Machine-learning estimates for possibly hypothetical materials (not calculations):

crystal	theory	remark	electron barrier [eV]
V<sub>2</sub>C/c-BN(110) Schottky contact	ML-r2SCAN with HSE06 band edges	this method failed a lab check	2.96
Fe<sub>2</sub>As/H-terminated diamond(001) Schottky contact	ML-r2SCAN with HSE06 band edges	this method failed a lab check	4.91
Sc3CoC4 on 3C-SiC(001)	ML-r2SCAN with HSE06 band edges	this method failed a lab check	0.27
Nb<sub>3</sub>Sn/ZnO(0001) Schottky contact	ML-r2SCAN with HSE06 band edges	this method failed a lab check	-0.58
TaPt3 on AlN(10-10)	ML-r2SCAN with HSE06 band edges	this method failed a lab check	2.88
Nb<sub>3</sub>Ir/AlSb(110) Schottky contact	ML-r2SCAN with HSE06 band edges	this method failed a lab check	0.88
Nb5Te4 on ZnTe(001)	ML-r2SCAN with HSE06 band edges	this method failed a lab check	1.40
RhAs/ZnS(001) Schottky contact	ML-r2SCAN with HSE06 band edges	this method failed a lab check	1.67
Ni/β-Ga<sub>2</sub>O<sub>3</sub>(001) Schottky contact	ML-r2SCAN with HSE06 band edges	this method failed a lab check	1.06
LaRu<sub>2</sub>/AlN(10-10) Schottky contact	ML-r2SCAN with HSE06 band edges	this method failed a lab check	2.94
Sc5Sn3 on 6H-SiC(000-1)	ML-r2SCAN with HSE06 band edges	this method failed a lab check	0.80
LaCu<sub>2</sub>/AlGaSb<sub>2</sub>(110) Schottky contact	ML-r2SCAN with HSE06 band edges	this method failed a lab check	0.30